Surrogate-model predictions

ML-predicted HSE06 run on 2H-WSe2, first-neighbour pair formed by a single Cl atom replacing Se and one Be atom in place of a host W atom finished: binding energy of the complex formed via Be_W(-2) + Cl_Se(+1) → Be_W–Cl_Se(-1) = 1.63 eV
surrogate HSE06 run on β-Ga2O3, first-neighbour pair formed by a vacancy on the O sublattice and interstitial Li finished: binding energy for v_O(0) + Li_i(+1) → v_O–Li_i(+1) = 0.17 eV
surrogate HSE06 run on wurtzite GaN, nearest-neighbour configuration of the Cu_i defect and a single N vacancy (remark: shallow levels aren't counted) finished: thermodynamic charge transition level (+1/0) from the valence band = 2.36 eV
ML-estimated HSE06 run on zinc-blende GaAs, nickel atom at an interstitial site beside gallium replacing an arsenic atom finished: fixed-charge binding energy (q = -1) = 0.73 eV
ML-HSE06 run on monoclinic HfO2, Ag on Hf's site next to F on O's site (remark: shallow levels aren't counted) finished: transition level for +1/0 relative to the VBM = 0.61 eV
surrogate HSE06 run on 4H-SiC, Ga on Si's site next to Sn on C's site finished: binding energy (positive if they attract) (Ga_Si(-1) + Sn_C(+2) → Ga_Si–Sn_C(+1)) = 1.47 eV
ML-predicted HSE06 run on bixbyite In2O3 in Ia-3, 1NN complex of Zn occupying one In site with the Cl_i defect finished: binding energy with the Fermi level at the conduction band's bottom = 0.93 eV
estimated HSE06 run on rhombohedral LaAlO3, As_O-N_O pair (remark: shallow levels aren't counted) finished: energy of the +8/+6 transition above the valence band top = 0.35 eV
ML-predicted HSE06 run on β-Si3N4, Al_Si-Fe_i complex (remark: shallow levels aren't counted) finished: depth of the +1/0 level below the CBM = 4.56 eV
ML-r2SCAN run on Si in Fd-3m, interstitially diffusing Nb [+1], diamond-cubic finished: migration barrier = 1.91 eV
ML-estimated HSE06 run on α-quartz SiO2, Y on Si's site next to interstitial H finished: binding energy (positive if they attract) (Y_Si(0) + H_i(+1) → Y_Si–H_i(+1)) = 1.35 eV
estimated HSE06 run on monoclinic ZrO2 in P21/c, Cl on the O sublattice immediately neighbouring a single C interstitial (remark: shallow levels aren't counted) finished: depth of the -2/-3 level below the CBM = 0.03 eV
surrogate HSE06 run on InGaZnO4 in P2/m, Lu in place of one Zn atom paired with a N_O substitution, an ordered alloy finished: binding energy, neutral complex from neutral partners = 1.38 eV
ML-predicted HSE06 run on zinc-blende CdTe in F-43m, Ag on Cd's site next to interstitial Be finished: E_B (neutral) = 2.19 eV
ML-r2SCAN run on SnO2 in P42/mnm, mobile interstitial Sr in charge state +2, rutile finished: long-range migration barrier = 0.61 eV
ML-HSE06 run on Hf0.5Zr0.5O2 in hafnia's polar orthorhombic form, with Hf and Zr in alternate (001) planes, nearest-neighbor pair of rhenium at a hafnium site and lanthanum on the hafnium site finished: binding energy, neutral complex from neutral partners = 3.28 eV
ML-estimated r2SCAN run on CaF2 in Fm-3m, -2 state of the Be_Ca–V_Ca complex, fluorite-type finished: kinetic barrier to long-range diffusion = 1.49 eV
ML-predicted HSE06 run on rutile TiO2, complex of Mn at a Ti site and Sn at a Ti site finished: charge-neutral pair binding energy = -0.02 eV
surrogate HSE06 run on cubic BAs in F-43m, Sc on B's site next to a vacancy of B finished: binding energy (Fermi level at the valence band's top) = 0.85 eV
estimated HSE06 run on wurtzite AlN, C_N-P_N pair (remark: shallow levels aren't counted) finished: CBM-referenced depth of ε(+2/+1) = 4.61 eV
ML-predicted r2SCAN run on AlAs, Br interstitial in the +1 charge state, zinc-blende finished: activation energy for migration = 1.32 eV
surrogate r2SCAN run on NiSi in Pnma, Se on the Si site paired with a Si vacancy, orthorhombic finished: migration barrier = 1.58 eV
surrogate r2SCAN run on Cu2O, S in interstitial configuration with charge 0, cuprite finished: activation energy for migration = 0.68 eV
estimated HSE06 run on diamond-cubic Ge in Fd-3m, Te_Ge-Be_i pair finished: binding energy (positive if they attract) (between neutral defects) = 0.56 eV
estimated HSE06 run on ceria (CeO2), interstitial Li atom with the Re_Ce substitutional defect as its nearest neighbour finished: charge-conserving binding energy for Re_Ce(-1) + Li_i(+1) → Re_Ce–Li_i(0) = 0.59 eV
surrogate DFT-r2SCAN run on zircon-type ZrSiO4 in I4_1/amd, vanadium diffusing interstitially, net charge +5 finished: migration barrier = 0.92 eV
ML-predicted HSE06 run on zinc-blende InP, Sr occupying one In site immediately neighbouring Sn substituting for In finished: neutral complex dissociation energy = 1.69 eV
surrogate HSE06 run on hafnon, HfSiO4, Zn substituting for Hf as a nearest neighbour of the Lu_Si substitutional defect finished: pair binding energy (Lu_Si(+1) + Zn_Hf(0) → Lu_Si–Zn_Hf(+1)) = 1.62 eV
ML-predicted HSE06 run on alpha-Al2O3, single Br atom replacing O adjacent to one Br atom in place of a host O atom finished: binding energy (positive if they attract) (Br_O(+1) + Br_O(+1) → Br_O–Br_O(+2)) = 0.05 eV
estimated HSE06 run on tetragonal SrTiO3 in I4/mcm, Ag on Sr's site next to Al on Ti's site (remark: shallow levels aren't counted) finished: ε(+1/0) − E_V = 0.44 eV
ML-HSE06 run on rutile GeO2, extra, interstitial fluorine atom beside a Te_O substitution finished: binding energy (attraction positive) for Te_O(+4) + F_i(+1) → Te_O–F_i(+5) = 1.71 eV
ML-predicted HSE06 run on zinc-blende ZnS in F-43m, single Nb atom replacing Zn with Lu at a site normally held by Zn as its nearest neighbour finished: binding energy when E_F lies at mid-gap = -0.25 eV